Estimates, from a fitted model

# ML-estimated formation enthalpy [eV/atom]
yttrium(III) selenide [Fddd] = -2.15
Cl15 Cs1 Sn1 Zr3 = -1.97
Br2 C1 Cu5 = 0.00
Ag1 As1 S3 = -0.13
Si3 Y1 = -0.43
Sm2Ge2O7 = -2.91
samarium oxyfluoride = -4.18
H3 Pr5 = -0.45